Output of a DFT surrogate for real and hypothetical materials (not first-principles results):

ML-r2SCAN run on AgBe₂BP₄ [Pmn2₁, orthorhombic], temperature: 300 finished: isotopically pure average lattice thermal conductivity at 300 K (r2SCAN, BTE) = 10.2 W/m·K
ML-r2SCAN+rVV10 run on ScInS₃ [P1̄, triclinic], at 300 K finished: κL (isotopically pure) = 1.91 W/m·K
ML-r2SCAN+U+rVV10 run on NiCl₂ [R3̄m, rhombohedral], at 300 K finished: κL (isotopically pure) = 11.7 W/m·K
ML-r2SCAN run on Ra6Mg4Nb2Te3O12 [P4/nmm] finished: isotopically pure average lattice thermal conductivity at 300 K (r2SCAN, BTE) = 2.83 W/m·K
ML-r2SCAN+rVV10 run on CuInSnS₄ [P2₁/m, monoclinic], at 300 K finished: κL (isotopically pure) = 3.4 W/m·K
ML-r2SCAN run on Ge3WSe3S5 [P21], at 300 K finished: κL (isotopically pure) = 5.4 W/m·K
ML-r2SCAN run on Sr2EuSbO6 [P21/c], temperature: 300 finished: isotopically pure average lattice thermal conductivity at 300 K (r2SCAN, BTE) = 3.13 W/m·K
ML-r2SCAN+U run on MnReO₄ [P2/m, monoclinic], at 300 K finished: κL (isotopically pure) = 9.9 W/m·K
ML-r2SCAN+rVV10 run on Li₈ZnSi₃S₆ [Pc, monoclinic] finished: isotopically pure average lattice thermal conductivity at 300 K (r2SCAN, BTE) = 2.19 W/m·K
ML-r2SCAN run on Ca₃Zn₃Cd₄Hg₂F₂₄ [P1̄, triclinic], at 300 K finished: κL (isotopically pure) = 1.43 W/m·K
ML-r2SCAN run on RaCa(CO₃)₂ [P2₁/m, monoclinic] finished: isotopically pure average lattice thermal conductivity at 300 K (r2SCAN, BTE) = 1.22 W/m·K
ML-r2SCAN run on MgNi₇F₁₆ [Cm, monoclinic], at 300 K finished: κL (isotopically pure) = 8.0 W/m·K